These calculated values have been blurred a little, so none is exact

When P on Si's site next to a vacancy of Hf in HfSiO4 in I41/amd is calculated with approximate HSE (remark: P_Si–v_Hf(-5) may not be converged; P_Si–v_Hf can rearrange into a lower defect), the (3-/5-) defect level above the top of the valence band is 6.22 eV.
We ran approximate HSE on the F–vacancy complex (F(i)–V(Si)) in 4H-SiC (remark: v_Si–F_i can rearrange into a lower defect; v_Si can rearrange into a lower defect) and found that its binding energy (isolated defects minus complex) for (V(Si)-F(i))^{0} formed from V(Si)^{-} + F(i)^{+} is 4.23 eV.
We ran approximate HSE on the Si–Ge complex (Si(i)–Ge(Si)) in Si-I and found that its binding energy (isolated defects minus complex) for neutral defects is 0.54 eV.
We ran approximate HSE on the F–Ca complex (F(i)–Ca(Ga)) in wurtzite GaN (remark: Ca_Ga–F_i(+1) can rearrange into a lower defect; Ca_Ga–F_i can rearrange into a lower defect; F_i can rearrange into a lower defect) and found that its binding energy (isolated defects minus complex) for (Ca(Ga)-F(i))^{+} formed from Ca(Ga)^{0} + F(i)^{+} is 0.91 eV.
When As on Si's site next to C on O's site in α-quartz SiO2 in P3221 is calculated with approximate HSE (remark: As_Si–C_O can rearrange into a lower defect), the binding energy (isolated defects minus complex) for (As(Si)-C(O))^{0} formed from As(Si)^{0} + C(O)^{0} is 3.73 eV.
When the Ge–C complex (Ge(In)–C(O)) in cubic In2O3 is calculated with approximate HSE (remark: the host may rearrange around C_O–Ge_In(+5); C_O–Ge_In(+5) may not be converged), the (5+/3+) defect level above the top of the valence band is 1.91 eV.
When the O–O complex (O(i)–O(i)) in ordered Hf0.5Zr0.5O2 in Pc (an ordered alloy) is calculated with approximate HSE, the binding energy (isolated defects minus complex) for (O(i)-O(i))^{0} formed from O(i)^{0} + O(i)^{0} is 0.72 eV.
When the vacancy–Sn complex (V(Ga)–Sn(In)) in ZnGaInO4 in P2/m (an ordered alloy) is calculated with approximate HSE (remark: Sn_In–v_Ga(+3) can rearrange into a lower defect; the host may rearrange around Sn_In–v_Ga(+3); the host may rearrange around v_Ga(0); v_Ga can rearrange into a lower defect), the binding energy (isolated defects minus complex) for p-type limit, EF = Ev is 0.77 eV.